Estimates for ideal, clean interfaces

[ML-r2SCAN+rVV10] FeAs2(010)/Ba3V2O8(0001) junction: ideal work of separation = 0.4 J/m2
[ML-r2SCAN+rVV10] MnPd(001)/WS2(0001) junction (remark: this method failed a lab check: work of separation): ideal work of separation = 1.1 J/m2
[ML-r2SCAN+rVV10] I-4 ZnAl2Te4(100) on I-42d CuAlTe2(001): ideal work of separation = 1.4 J/m2
[ML-r2SCAN+rVV10] Al(111)/Zr5Ge3(0001) junction: ideal work of separation = 3 J/m2
[ML-r2SCAN+rVV10] Pm-3m Cu3Au(100) on Pnnm NiSb2(010): ideal work of separation = 2 J/m2
[ML-r2SCAN+rVV10] FePd(101)/LaMg3(110) junction: ideal work of separation = 2.9 J/m2
[ML-r2SCAN+rVV10] Ag(100)/Mg2SiO4(101) junction (remark: this method failed a lab check: work of separation): ideal work of separation = 1 J/m2
[ML-r2SCAN+rVV10] Au(001) on Ta2O5(111) (B-type pentoxide structure) (remark: this method failed a lab check: a work of adhesion's change between two substrates): ideal work of separation = 0.6 J/m2
[ML-r2SCAN+rVV10] CuZn(110) on B-ended ScB2(11−21) (aluminium diboride structure) (remark: this method has passed no lab check, and failed one on pairs that react): ideal work of separation = 3.2 J/m2
[ML-r2SCAN+rVV10] PtSb(10-10)/KPrO2(10-14) junction (remark: this method failed a lab check: work of separation): ideal work of separation = 0.6 J/m2
[ML-r2SCAN+rVV10] Pbcn V2C(111) on Pbcn AlTaO4(010) (remark: this method failed a lab check: work of separation): ideal work of separation = 2.2 J/m2
[ML-r2SCAN+rVV10] P63/mmc MnSb(10-11) on P63/mmc Ti2AlC(0001): ideal work of separation = 3.4 J/m2
[ML-r2SCAN+rVV10] graphite-structured C(0001) with an Al(001) overlayer (remark: this method failed its lab check): ideal work of separation = 0.3 J/m2
[ML-r2SCAN+rVV10] V2AlC(0001)/CoSi(100) junction: ideal work of separation = 4.7 J/m2
[ML-r2SCAN+rVV10] DyH2(111)/Li3P(0001) junction (remark: this method failed a lab check: work of separation): ideal work of separation = 0.8 J/m2
[ML-r2SCAN+rVV10] TiSi2(001) [Fddd]/cubic CdS(111)A junction (remark: this method failed a lab check: work of separation): ideal work of separation = 1.3 J/m2
[ML-r2SCAN+rVV10] P-6m2 NbN(10-12) on Fm-3m Ag(111): ideal work of separation = 2.6 J/m2
[ML-r2SCAN+rVV10] SrSn(001)/Ti3AlC2(0001) junction: ideal work of separation = 2 J/m2
[ML-r2SCAN+rVV10] Ti2C(100)/VRh3(100) junction: ideal work of separation = 4.4 J/m2
[ML-r2SCAN+rVV10] NbRu(110)/Pd7Se4(100) junction: ideal work of separation = 3.4 J/m2
[ML-r2SCAN+rVV10] VRh3(100)/Bi2Te2Se(0001) junction (remark: this method failed a lab check: work of separation): ideal work of separation = 1.8 J/m2
[ML-r2SCAN+rVV10] NdTe(100)/LuN(100) junction (remark: this method failed a lab check: work of separation): ideal work of separation = 0.7 J/m2
[ML-r2SCAN+rVV10] TbMg(110)/InGaN2(100) [wurtzite (11-20)] junction (remark: this method failed a lab check: work of separation): ideal work of separation = 2.6 J/m2
[ML-r2SCAN+rVV10] NaF(100)/BaS(100) junction: ideal work of separation = 0.4 J/m2